Estimates, from a fitted model

Columns: ML-estimated thermal conductivity [W/(m K)]; ML-estimated hardness [GPa]
Cr3Bi2P2C3O11 is 2.57 5.8
HfNiAu is 19.1 4.1
KCu2.85Ba0.15O2 is 1.20 2.7
LiSmSe2 [R-3m] is 1.96 1.9
Cs2Ge3PdI18 is 0.442 0.8
MgO2Sr is 5.7 7.0
SrRe2H2O9 is 1.54 3.1
SiCu2Se2 is 1.98 3.1